Estimates, from a fitted model

The ML-estimated enthalpy of formation of Fe1.4Ge1.6O4 is -1.8 eV per atom.
The ML-estimated enthalpy of formation of Yb2PrBr6Cl3 is -2.2 eV per atom.
The ML-estimated enthalpy of formation of Mn2.7Fe0.3O4 is -2.0 eV per atom.
The ML-estimated enthalpy of formation of NiCl4 is -0.80 eV per atom.
The ML-estimated enthalpy of formation of Sr2NbHO5 is -2.9 eV per atom.
The ML-estimated enthalpy of formation of Sr2Ni4As2S8O33 is -1.8 eV per atom.
The ML-estimated enthalpy of formation of KAs5 is -0.21 eV per atom.
The ML-estimated enthalpy of formation of Al2BeF8 is -3.9 eV per atom.